Estimated by a model fitted to DFT

- zircon-type YVO$_{4}$(110) grown on rhombohedral LaAlO$_{3}$(11-20): ML-predicted r2SCAN+rVV10 work of separation per unit area 1.82 J/m2
- fcc Pt(111) grown on tetragonal TiSb$_{2}$(112): ML-predicted r2SCAN+rVV10 work of separation per unit area 3.2 J/m2
- CsCl-type TlCl(100) grown on tetragonal Sr$_{3}$Ti$_{2}$O$_{7}$(001): ML-predicted r2SCAN+rVV10 work of separation per unit area 0.43 J/m2
- CsCl-type LiTl(110) grown on β-TeO$_{3}$(01-12): ML-predicted r2SCAN+rVV10 (remark: this method failed a lab check: work of separation) work of separation per unit area 3.64 J/m2